Learned estimates of DFT results for known or invented materials (not calculations):

We ran ML-r2SCAN+rVV10 on Im-3m K(110) on F-43m AlAs(110) (remark: this method failed a lab check) and found that its ideal work of separation is 0.68 J m-2. When cubic lithium selenide (110) grown on cubic silicon (110) is calculated with ML-r2SCAN+rVV10 (remark: this method failed a lab check), the ideal work of separation is 1.28 J m-2. When rhombohedral bismuth telluride (0001) grown on cubic scandium monoselenide (100) is calculated with ML-r2SCAN+rVV10 (remark: this method failed a lab check), the ideal work of separation is 0.65 J m-2. When tetragonal Nb₅Se₄ (110) grown on ThB (111) (Cmcm) is calculated with ML-r2SCAN+rVV10 (remark: this method failed a lab check), the ideal work of separation is 1.67 J m-2. We ran ML-r2SCAN+rVV10 on tetragonal InGaSb₂ (100) [zincblende (110)] grown on chalcopyrite silver aluminum telluride (101) (remark: this method failed a lab check) and found that its ideal work of separation is 0.53 J m-2. We ran ML-r2SCAN+rVV10 on t-ZrO₂ (100) grown on chalcopyrite silver gallium telluride (101) (remark: this method failed a lab check) and found that its ideal work of separation is 0.66 J m-2. We ran ML-r2SCAN+rVV10 on tetragonal molybdenum disilicide (001) grown on tetragonal barium orthostannate (001) (remark: this method failed a lab check) and found that its ideal work of separation is 1.01 J m-2. We ran ML-r2SCAN+rVV10 on P42/nmc HfO2(001) on P63mc GaN(0001)B, fit 4 (remark: this method failed a lab check) and found that its ideal work of separation is 2.50 J m-2.